ML-r²SCAN+rVV10 gives BaHfAlAu2Se9 in #1 a bulk elastic modulus of 28.9 GPa. ML-DFT (PBEsol) gives Mg5ZnGa in P4/mmm a bulk elastic modulus of 45.7 GPa.